Q: What does ML-r2SCAN+rVV10 give for amorphous zinc magnesium germanium oxide (Mg/(Zn+Mg+Ge) = 0.27, Ge/(Zn+Mg+Ge) = 0.16) (remark: a learned potential made the glass)?
A: The material density is 4.70 g/cm³.

Q: What does ML-r²SCAN give for the (0001) surface of Tb2FeCo3 [R-3m]?
A: The surface energy γ is 1.52 J/m².

Task: estimate the ML-r2SCAN+U and HSE06 result for monoclinic K2NaZn3Ga4P7 [P2_1/c].
Answer: electronic contribution to the dielectric constant 8.2

Task: estimate the ML-r²SCAN result for LaPd3 on InGaP2(001).
Answer: interfacial energy per unit area (γ_int) -0.17 J/m²

Q: What does ML-r²SCAN give for rhombohedral LiTm2AgS4 [R-3m] (evaluated at temperature T = 300 K)?
A: The lattice thermal conductivity without isotope scattering is 1.30 W/(m·K).

Q: What does ML-r2SCAN+rVV10, quasi-harmonic to first order give for tetragonal NaBaPoBr [P4/nmm]?
A: The αV/3 at 300 K (r2SCAN) is 24.2 ppm/°C.

Task: estimate the ML-HSE06+SOC result for the In0.25Al0.0625Ga0.6875Sb/AlAs0.1875P0.0625Sb0.75 heterojunction, coherently strained to (110)-oriented GaAs (remark: this method failed a lab check).
Answer: conduction band step from In0.25Al0.0625Ga0.6875Sb to AlAs0.1875P0.0625Sb0.75 0.03 eV

Q: What does ML-r2SCAN with HSE06 band edges give for Ni on Cu's site in Cu2MgSiS4 [Pmn21] (in the growth that favours it most) (remark: further charges may be stable)?
A: The midgap formation energy is 0.74 eV.

Q: What does ML-r2SCAN+rVV10 give for the tetragonal La3Y11Al3InIr4 (110) surface [I4/mmm]?
A: The E_vac − EF is 3.16 eV.

Task: estimate the ML-r²SCAN result for orthorhombic Mn3Ir4Cu [Pmmm].
Answer: estimated bandgap energy 0.00 eV

Task: estimate the ML-r²SCAN result for the rhombohedral Hf5Sn2C3 (0001) surface [R-3m].
Answer: energy of fluorine adsorption with the regularized-restored SCAN (r²SCAN) functional -3.22 eV

Task: estimate the ML-r2SCAN with HSE06 band edges result for Ni2In3 on diamond(001) (remark: this method failed a lab check).
Answer: n-SBH 4.44 eV